Approximate values: calculated results with some random noise added.

We report the approximate r2SCAN+rVV10 with HSE06 band edges conduction band offset ΔE_c (positive if lower in PtTe2) for 1L-WSeTe/1L-PtTe2 as 0.58 eV.
Property: valence band offset ΔE_v (positive if lower in Ta3I7); system: a MoO3(100)/Ta3I7(001) heterostructure; approximate r2SCAN+rVV10 with HSE06 band edges value: -2.45 eV.
Modelling a complex of a C atom occupying a Si lattice site and a Hf atom occupying a Si lattice site in α-quartz silica (P3221) (remark: C_Si–Hf_Si can rearrange into a lower defect) with approximate r²SCAN, one finds that the (+/0) donor level above the valence band is 0.14 eV.
Approximate r²SCAN puts the barrier to long-range migration in three dimensions for B migration by the vacancy mechanism in GaAs (F-43m, zinc-blende, on Ga's site, paired with a vacancy of Ga, charge -3) at 2.63 eV.
According to approximate r2SCAN (VASP, relaxed), the electron barrier height shift for Ga substituting for Ge in plane 1 at the interface of amorphous Ti0.33(Si,Ge)0.67 on Si0.5Ge0.5 (site 3, with 2 Ti, 1 Ge and 2 Si neighbors, sample 3) equals about 0.3 eV.
With exchange and correlation described by approximate r2SCAN (Ansatz, unrelaxed), the E_seg relative to the bulk for As for Ge in the film (site 3, with 1 Ti and 3 Si as neighbours) at a contact of amorphous Ti0.50(Si,Ge)0.50 on Si0.5Ge0.5, sample 7 is -0.98 eV.
This section concerns P63/mmc LiO(0001) on C2/c Nb2O5(100), whose conduction band offset ΔE_c (positive if lower in Nb2O5) in approximate r2SCAN+rVV10 with HSE06 band edges is 3.4 eV.
Here the complex binding energy (Sn_C (q = 0) + C_i (q = -1) -> (Sn_C–C_i) (q = -1), energy released on pairing) for Sn on C's site next to interstitial C in C (Fd-3m) (remark: Sn_C–C_i(-1) may not be converged) is given by approximate r²SCAN as 2.89 eV.
With the approximate HSE functional, the (+/0) donor level above the valence band for a complex of a B atom occupying a Ga lattice site and a Ca atom occupying a Ga lattice site in GaN (gallium nitride) works out to about -0.3 eV.
The approximate r²SCAN result for the energy change on moving the impurity from bulk germanium to the interface of the Si0.5Ge0.5/Ge(001) heterojunction with Na incorporated interstitially at the interface (impurity sheet density 1.55×10¹⁴ cm⁻²) (remark: the alloy is an ordered stand-in) is about -0.1 eV.
Note on Fe in place of Al, Ga or In at the interface of In0.5Al0.5As on In0.5Ga0.5As(001) (1.44×10¹⁴ per cm²): ΔE_seg (In0.5Ga0.5As bulk → interface) with approximate HSE is about 0.02 eV.
For a complex of an Al atom occupying a Hf lattice site and interstitial H in HfZrO4 (HZO) (Pc, ordered alloy structure), the approximate HSE (+/0) donor level above the valence band is about 0.15 eV.
The approximate dielectric-dependent hybrid + SOC result for the conduction band offset ΔE_c (positive if lower in SrSnO3) of SrSnO3/Sr0.5Pb0.5HfO3 on Sr0.5Pb0.5HfO3(001) (remark: this method failed a lab check: barrier for electrons) is about 1.58 eV.
